Estimated by a model fitted to DFT

monoclinic zirconia (P2₁/c, No. 14), Zr self-interstitial next to a substitutional Ge impurity at the Zr site / surrogate HSE06 / binding energy ((Ge_Zr-Zrᵢ)[2+] from Ge_Zr[0] + Zrᵢ[2+], positive = bound): 2.21 eV
2H-aluminum nitride, substitutional Cl impurity at the N site next to a substitutional B impurity at the Al site / ML-estimated HSE06 (remark: shallow levels aren't counted) / ε(0/-) − Ev: 5.58 eV
monoclinic hafnium oxide (P2₁/c, No. 14), substitutional Sn impurity at the Hf site next to a substitutional P impurity at the Hf site / estimated HSE06 (remark: shallow levels aren't counted) / ε(+/-) − Ev: 4.03 eV
hexagonal lanthanum oxide, substitutional Ga impurity at the La site next to a substitutional C impurity at the La site / ML-predicted HSE06 / binding energy ((C_La-Ga_La)[3-] from C_La[3-] + Ga_La[0], positive = bound): 0.71 eV